Machine-learning estimates, not calculations

compound; method; remark; work of separation [J/m²]
I4/mcm W2B(001) on Fm-3m Au(110); ML-estimated r²SCAN+rVV10; -; 3.7
cubic Cu₃VS₄ (110)/tetragonal Si₃Ge (112) [diamond structure (110)]; ML-estimated r²SCAN+rVV10; -; 1.3
orthorhombic SrBi₂Ta₂O₉ (100)/cubic CaS (100); ML-estimated r²SCAN+rVV10; -; 1.2
C15 YRh₂ (111)/trigonal Ti₃O (10-10); ML-estimated r²SCAN+rVV10; -; 3.7
tetragonal Cr₅B₃ (001)/tetragonal Sr₄P₂O (001); ML-estimated r²SCAN+rVV10; this method failed a lab check: work of separation; 2
Cr(110) on CaMoO4(001) (scheelite structure); ML-estimated r²SCAN+rVV10; this method failed a lab check: a work of adhesion's change between two substrates; 1.9
wurtzite-type ZnO (11−20)–Sr (001) interface; ML-estimated r²SCAN+rVV10; this method failed a lab check: a work of adhesion's change between two substrates; 1.5
tetragonal NbAs (103)/hcp Os (10-11); ML-estimated r²SCAN+rVV10; -; 3.9
C15 YRh₂ (110)/chalcopyrite CaGeN₂ (001); ML-estimated r²SCAN+rVV10; this method failed a lab check: work of separation; 2.8
rutile IrO₂ (100)/rhombohedral MoS₂ (0001); ML-estimated r²SCAN+rVV10; this method failed a lab check: work of separation; 0.4
WC-type ZrTe (11-20)/hexagonal Hf (10-11); ML-estimated r²SCAN+rVV10; -; 2.5
cubic Ti₂C (111)/hexagonal Nb₂AlC (0001); ML-estimated r²SCAN+rVV10; -; 5.8
tetragonal TiAlN₂ (110) [rock salt (100)]/rhombohedral PdCoO₂ (0001); ML-estimated r²SCAN+rVV10; -; 4.2
cubic MgAu (111)/tetragonal Zr₂Ni (110); ML-estimated r²SCAN+rVV10; -; 2.9
hexagonal YCu₅ (10-10)/anti-Ruddlesden-Popper Ca₄P₂O (110); ML-estimated r²SCAN+rVV10; this method failed a lab check: work of separation; 1.4
tetragonal Pt₃Ge (112)/cubic KMgF₃ (110); ML-estimated r²SCAN+rVV10; this method failed a lab check: work of separation; 0.5